Machine-learning estimates, not calculations

formula; theory; remark; work of separation W_sep [J/m2]
SrTiN2(001) (P4/nmm) grown on Sr2Sn(001) (Pnma); surrogate r2SCAN+rVV10; -; 0.56
AlP(111)A (F-43m) grown on Li2Te(111) (Fm-3m); surrogate r2SCAN+rVV10; -; 0.74
TiC(100) (Fm-3m) grown on Pt3Ge(211) (I4/mcm); surrogate r2SCAN+rVV10; -; 2.86
Ru(0001) in contact with Sn-terminated 211 MAX-type Ti2SnC(0001); surrogate r2SCAN+rVV10; this method has passed no lab check, and failed one on pairs that react; 3.88
AgMg(110) in contact with Si-terminated FeSi-type CoSi(111); surrogate r2SCAN+rVV10; this method has passed no lab check, and failed one on pairs that react; 2.52
ZrB2(10-11) (P6/mmm) grown on BeO(11-20) (P63mc); surrogate r2SCAN+rVV10; this method failed a lab check: work of separation; 0.69
ZrSi(010) (Cmcm) grown on BeO(10-10) (P63mc); surrogate r2SCAN+rVV10; this method failed a lab check: work of separation; 0.58
TiSi2(010) (Cmcm) grown on BaGeF6(11-20) (R-3m); surrogate r2SCAN+rVV10; this method failed a lab check: work of separation; 0.93
ThTe(111) (Pm-3m) grown on CoSi2(111) (Fm-3m); surrogate r2SCAN+rVV10; -; 2.63
TiB2(10-12) (P6/mmm) grown on ScSe(100) (Fm-3m); surrogate r2SCAN+rVV10; -; 2.05
PtGe2(110) (Pnnm) grown on LaLuO3(100) (Pnma); surrogate r2SCAN+rVV10; this method failed a lab check: work of separation; 1.21
I-42d CdSnP2(101) on R-3m RbTmO2(0001); surrogate r2SCAN+rVV10; -; 0.37
Ru(10-11) (P63/mmc) grown on Al(110) (Fm-3m); surrogate r2SCAN+rVV10; -; 4.9
Fm-3m CoSi2(110) on P42/mnm CrO2(100); surrogate r2SCAN+rVV10; -; 2.66
NiSb2(010) (Pnnm) grown on PtS(101) (P42/mmc); surrogate r2SCAN+rVV10; this method failed a lab check: work of separation; 1.08
Pa(110) (I4/mmm) grown on CaF2(111) (Fm-3m); surrogate r2SCAN+rVV10; this method failed a lab check: work of separation; 0.83
Hf(10-10) (P63/mmc) grown on YSb(100) (Fm-3m); surrogate r2SCAN+rVV10; -; 2.05
YIr2(110) (Fd-3m) grown on GaP(110) (F-43m); surrogate r2SCAN+rVV10; this method failed a lab check: work of separation; 3.03
AgScO2(01-12) (R-3m) grown on SrMg2N2(10-11) (P-3m1); surrogate r2SCAN+rVV10; -; 0.85
Cmcm ZrSi(001) on Pnma LaBO3(011); surrogate r2SCAN+rVV10; this method failed a lab check: work of separation; 1.29
P4/mbm Hf3Si2(100) on Pnma CaZrO3(010); surrogate r2SCAN+rVV10; this method failed a lab check: work of separation; 1.9
HfO2(101) (P42/nmc) grown on MgI2(0001) (P-3m1); surrogate r2SCAN+rVV10; -; 0.29
MoP(10-10) (P-6m2) grown on MoO2(100) (P21/c); surrogate r2SCAN+rVV10; -; 1.39
PdSe2(001) (Pbca) grown on NdB3O6(10-1) (C2/c); surrogate r2SCAN+rVV10; -; 0.35
P4/mmm PdHg(110) on P63mc MoN(10-11); surrogate r2SCAN+rVV10; -; 2.22
SmRh(100) (Pm-3m) grown on BaWO4(001) (I41/a); surrogate r2SCAN+rVV10; this method failed a lab check: work of separation; 1.41
HfH2(112) (I4/mmm) grown on GeAsSe(001) (Pnna); surrogate r2SCAN+rVV10; this method failed a lab check: work of separation; 1.11
Re(10-10) (P63/mmc) grown on LuMg(111) (Pm-3m); surrogate r2SCAN+rVV10; -; 4.01
VFeSb(110) (F-43m) grown on Ba3MgNb2O9(10-12) (P-3m1); surrogate r2SCAN+rVV10; -; 1.47
P63/mmc Zr2InN(10-10) on R-3m KHoS2(10-14); surrogate r2SCAN+rVV10; this method failed a lab check: work of separation; 0.72
Ca(001) in contact with Sr-terminated orthorhombic perovskite-type SrZrO3(010); surrogate r2SCAN+rVV10; this method failed a lab check: a work of adhesion's change between two substrates; 0.7
Cs(110) (Im-3m) grown on Sc2S3(001) (Fddd); surrogate r2SCAN+rVV10; this method failed a lab check: work of separation; 0.74